# Learned estimates of DFT results for real and hypothetical materials (not first-principles results)

Crystal; Symmetry; Case; Method; Formation energy [eV]
Ca5Ir3; P4/ncc, no. 130; neutral Ir vacancy defect (Vac_Ir), under iridium-rich conditions; ML-DFT (r2SCAN); 0.9
YNiAu2; Cmcm, no. 63; neutral Au vacancy defect (Vac_Au), under gold-rich conditions; ML-DFT (r2SCAN); 1.3
Nb3Ir2PtAl2Sb; I-4m2; neutral Pt vacancy, Pt-rich; ML-DFT (r2SCAN); 4.8
Fe3Pt8; C2/m, no. 12; neutral Pt vacancy defect (Vac_Pt), under platinum-rich conditions; ML-DFT (r2SCAN); 1.2
SrCu3S3; P63/m, no. 176; neutral S vacancy defect (Vac_S), under sulfur-rich conditions; ML-r2SCAN+rVV10; 2.0
CsAg2TaS4; Ama2, no. 40; neutral S vacancy defect (Vac_S), under sulfur-rich conditions; ML-r2SCAN+rVV10; 2.7
V3Co4RhS10; C2/m; neutral Co vacancy, Co-rich; ML-DFT (r2SCAN); 0.8
LuCrO3; Pnma; neutral O vacancy, O-rich; ML-r2SCAN+U; 6.0
InGa7P8; F-43m; neutral P vacancy, P-rich; ML-DFT (r2SCAN); 3.5
SrAlO(BO3); Pccn, no. 56; neutral Sr vacancy defect (Vac_Sr), under strontium-rich conditions; ML-DFT (r2SCAN); 10.8
YInSb6O12; P4/nmm, no. 129; neutral O vacancy defect (Vac_O), under oxygen-rich conditions; ML-DFT (r2SCAN); 3.3
In3Zn7; Im-3m, no. 229; neutral In vacancy defect (Vac_In), under indium-rich conditions; ML-DFT (r2SCAN); 0.2
Ac2Te; P-3m1, no. 164; neutral Te vacancy defect (Vac_Te), under tellurium-rich conditions; ML-DFT (r2SCAN); 4.4
AlGeSe3; P-31m, no. 162; neutral Se vacancy defect (Vac_Se), under selenium-rich conditions; ML-r2SCAN+rVV10; 1.7
La3AlSnS7; P63, no. 173; neutral S vacancy defect (Vac_S), under sulfur-rich conditions; ML-DFT (r2SCAN); 3.2
Sr2CaAuN; P4/mmm, no. 123; neutral N vacancy defect (Vac_N), under nitrogen-rich conditions; ML-DFT-PBEsol; 1.7
Cu2Sc2TeS3; I-42d, no. 122; neutral S vacancy defect (Vac_S), under sulfur-rich conditions; ML-DFT (r2SCAN); 4.0
Co3Sc2Si3O12; Ia-3d; neutral O vacancy, O-rich; ML-r2SCAN+U; 5.9
HfTi5B5; C2/m, no. 12; neutral Ti vacancy defect (Vac_Ti), under titanium-rich conditions; ML-DFT (r2SCAN); 3.7
Ag2SnTe2S; Cmc21, no. 36; neutral Ag vacancy defect (Vac_Ag), under silver-rich conditions; ML-DFT (r2SCAN); 0.4
MnTi2O3; P-3m1, no. 164; neutral O vacancy defect (Vac_O), under oxygen-rich conditions; ML-DFT (r2SCAN); 5.2
zirconium disilicide; Cmce, no. 64; neutral Zr vacancy defect (Vac_Zr), under zirconium-rich conditions; ML-DFT (r2SCAN); 4.1
Ti2AlS; P63/mmc, no. 194; neutral S vacancy defect (Vac_S), under sulfur-rich conditions; ML-DFT (r2SCAN); 4.3
LaYCo2; Amm2, no. 38; neutral La vacancy defect (Vac_La), under lanthanum-rich conditions; ML-DFT (r2SCAN); 2.1